Crystal & Space group & Functional & Largest longitudinal open-circuit electric field per unit uniaxial stress [mV m/N] \\
\hline
B10Si2O19 & Pm, monoclinic & ML-DFT-r2SCAN & 79 \\
HfMnO4 & I41md, tetragonal & ML-DFT-r2SCAN & 5 \\
DyNiAs & F-43m, cubic & ML-DFT-r2SCAN & 32 \\
Ag2HgSnS4 & Pc, monoclinic & ML-DFT-r2SCAN & 115 \\